* ordered Al$_{0.5}$Ga$_{0.5}$CuAgS$_{3}$ [No. 8]: ML-HSEsol (remark: without LO-TO splitting) highest optical phonon frequency at Γ 453 cm⁻¹
* Ca$_{2}$LaZn$_{3}$SbO$_{9}$ [No. 6]: ML-r2SCAN meta-GGA (remark: without LO-TO splitting) highest optical phonon frequency at Γ 686 cm⁻¹
* Cd2TeF2 [P-3m1]: ML-r2SCAN meta-GGA (remark: without LO-TO splitting) highest optical phonon frequency at Γ 255 cm⁻¹
* Zr$_{2}$Al$_{9}$Cr$_{4}$Rh$_{3}$ [No. 65]: ML-r2SCAN meta-GGA (remark: without LO-TO splitting) highest optical phonon frequency at Γ 414 cm⁻¹
* NiSb2O4 [P42/m]: ML-r²SCAN+U (remark: without LO-TO splitting) highest optical phonon frequency at Γ 740 cm⁻¹
* Cs$_{3}$As$_{4}$OH$_{6}$F$_{7}$ [No. 1]: ML-HSE06 hybrid DFT (remark: without LO-TO splitting) highest optical phonon frequency at Γ 2615 cm⁻¹
* Mg$_{3}$ScFeSn$_{3}$O$_{12}$ [No. 8]: ML-r2SCAN meta-GGA (remark: without LO-TO splitting) highest optical phonon frequency at Γ 695 cm⁻¹
* RbTcF$_{6}$ [No. 166]: ML-r2SCAN meta-GGA (remark: without LO-TO splitting) highest optical phonon frequency at Γ 657 cm⁻¹
* ScTi$_{2}$AlC [No. 123]: ML-r2SCAN meta-GGA (remark: without LO-TO splitting) highest optical phonon frequency at Γ 625 cm⁻¹
* Si$_{6}$As$_{8}$Se$_{3}$ [No. 61]: ML-r2SCAN meta-GGA (remark: without LO-TO splitting) highest optical phonon frequency at Γ 473 cm⁻¹
* Sr$_{5}$Ca$_{3}$CoFe$_{7}$O$_{24}$ [No. 8]: ML-r²SCAN+U (remark: without LO-TO splitting) highest optical phonon frequency at Γ 642 cm⁻¹
* BaNaTeF [P4/nmm]: ML-r²SCAN+rVV10 (remark: without LO-TO splitting) highest optical phonon frequency at Γ 244 cm⁻¹
* Nb4Co2C [Fd-3m]: ML-r2SCAN meta-GGA (remark: without LO-TO splitting) highest optical phonon frequency at Γ 630 cm⁻¹
* Cu$_{3}$Ti [No. 139]: ML-r2SCAN meta-GGA (remark: without LO-TO splitting) highest optical phonon frequency at Γ 268 cm⁻¹
* Zn$_{2}$InVN$_{4}$ [No. 31]: ML-r2SCAN meta-GGA (remark: without LO-TO splitting) highest optical phonon frequency at Γ 810 cm⁻¹
* Cs$_{3}$Ti$_{2}$O$_{2}$Br$_{7}$ [No. 63]: ML-r2SCAN meta-GGA (remark: without LO-TO splitting) highest optical phonon frequency at Γ 819 cm⁻¹
* InAsAu$_{2}$Se$_{8}$S$_{2}$ [No. 14]: ML-r²SCAN+rVV10 (remark: without LO-TO splitting) highest optical phonon frequency at Γ 358 cm⁻¹
* Lu$_{2}$CdSe$_{4}$ [No. 227]: ML-r²SCAN+rVV10 (remark: without LO-TO splitting) highest optical phonon frequency at Γ 220 cm⁻¹
* PaFe$_{2}$AsO$_{8}$ [No. 152]: ML-r2SCAN meta-GGA (remark: without LO-TO splitting) highest optical phonon frequency at Γ 822 cm⁻¹
* Li$_{6}$Ca$_{3}$Sb$_{2}$O$_{11}$ [No. 51]: ML-r2SCAN meta-GGA (remark: without LO-TO splitting) highest optical phonon frequency at Γ 725 cm⁻¹
* MgAs$_{3}$O$_{8}$ [No. 15]: ML-r²SCAN+U (remark: without LO-TO splitting) highest optical phonon frequency at Γ 887 cm⁻¹
* ordered SrHf$_{0.5}$Zr$_{0.5}$SeS$_{2}$ [No. 11]: ML-r²SCAN+rVV10 (remark: without LO-TO splitting) highest optical phonon frequency at Γ 371 cm⁻¹
* Ni2NbO5 [Pbcn]: ML-r²SCAN+U (remark: without LO-TO splitting) highest optical phonon frequency at Γ 831 cm⁻¹
* CaMgAl$_{4}$Se$_{8}$ [No. 31]: ML-r2SCAN meta-GGA (remark: without LO-TO splitting) highest optical phonon frequency at Γ 441 cm⁻¹
* Ti5NbIr5Pt9 [Fmm2]: ML-r2SCAN meta-GGA (remark: without LO-TO splitting) highest optical phonon frequency at Γ 263 cm⁻¹
* Nb$_{4}$Ga$_{2}$Ge$_{2}$O$_{17}$ [No. 2]: ML-r2SCAN meta-GGA (remark: without LO-TO splitting) highest optical phonon frequency at Γ 900 cm⁻¹
* Pb$_{2}$MnUO$_{6}$ [No. 14]: ML-r2SCAN meta-GGA (remark: without LO-TO splitting) highest optical phonon frequency at Γ 658 cm⁻¹
* Ag$_{2}$Se (silver selenide) [No. 96]: ML-r2SCAN meta-GGA (remark: without LO-TO splitting) highest optical phonon frequency at Γ 189 cm⁻¹
* Cs$_{14}$Ti$_{7}$SnS$_{24}$ [No. 2]: ML-r²SCAN+rVV10 (remark: without LO-TO splitting) highest optical phonon frequency at Γ 520 cm⁻¹
* VNiCo [No. 62]: ML-r2SCAN meta-GGA (remark: without LO-TO splitting) highest optical phonon frequency at Γ 309 cm⁻¹
* Ca$_{3}$SrNb$_{2}$O$_{9}$ [No. 176]: ML-r2SCAN meta-GGA (remark: without LO-TO splitting) highest optical phonon frequency at Γ 829 cm⁻¹
* LiCoF$_{6}$ [No. 4]: ML-r²SCAN+U+rVV10 (remark: without LO-TO splitting) highest optical phonon frequency at Γ 721 cm⁻¹